{"formula": "tetragonal Pt5InSn", "sg": "P4/mmm, tetragonal", "xc": "ML-r2SCAN", "bulk modulus [GPa]": 193}
{"formula": "tetragonal ScNiZn5", "sg": "P4/mmm, tetragonal", "xc": "ML-r2SCAN", "bulk modulus [GPa]": 99}
{"formula": "monoclinic RaU(PO4)2", "sg": "C2/c, monoclinic", "xc": "ML-r2SCAN+U", "bulk modulus [GPa]": 65}
{"formula": "cubic Zn3Co3Sn3Mo2Rh", "sg": "F-43m, cubic", "xc": "ML-r2SCAN", "bulk modulus [GPa]": 160}